Estimated by a model fitted to DFT

I41md TaAs(001) on Cmcm Pd3S(111) was studied in ML-estimated r²SCAN+rVV10, where its work of separation equals 4.1 J/m².
a tetragonal YSi2(101)/Ag3Sn(021) junction was studied in ML-estimated r²SCAN+rVV10, where its work of separation equals 1.7 J/m².